Learned estimates of DFT results for real and hypothetical materials:

Within ML-r2SCAN, Ca<sub>8</sub>PdCu<sub>2</sub> (C2/m, monoclinic) is found to have a predicted bandgap of 0.00 eV.

Within ML-r2SCAN+rVV10, Ag2Be2SnO5 (P21) is found to have a predicted bandgap of 0.86 eV.

Within ML-r2SCAN, Ba2YSc7Sb4P3 (Pmm2) is found to have a predicted bandgap of 0.00 eV.

K2Tl6SbP3Br20 (P4/mmm) was studied in ML-r2SCAN, where its predicted bandgap equals 1.86 eV.

Within ML-r2SCAN, Th<sub>2</sub>Mg<sub>3</sub>Ni<sub>4</sub> (Cmce, orthorhombic) is found to have a predicted bandgap of 0.00 eV.

Within ML-r2SCAN+rVV10, ZnTi<sub>2</sub>O<sub>2</sub>(SbO<sub>4</sub>)<sub>2</sub> (P2<sub>1</sub>/c, monoclinic) is found to have a predicted bandgap of 2.80 eV.

Ba3EuTa2O9 (P-3m1) was studied in ML-r2SCAN, where its predicted bandgap equals 0.00 eV.

Within ML-r2SCAN, VAu<sub>12</sub>Si<sub>3</sub> (P2/m, monoclinic) is found to have a predicted bandgap of 0.00 eV.

TiNbSi<sub>2</sub>Sb<sub>2</sub> (P4mm, tetragonal) was studied in ML-r2SCAN, where its predicted bandgap equals 0.00 eV.

LaSiTe<sub>3</sub> (C222, orthorhombic) was studied in ML-r2SCAN, where its predicted bandgap equals 1.30 eV.

Within ML-r2SCAN+rVV10, Na<sub>3</sub>Al<sub>16</sub>Ge<sub>2</sub> (Cmmm, orthorhombic) is found to have a predicted bandgap of 0.00 eV.

Y<sub>2</sub>TiInN (P4/mmm, tetragonal) was studied in ML-PBEsol, where its predicted bandgap equals 0.00 eV.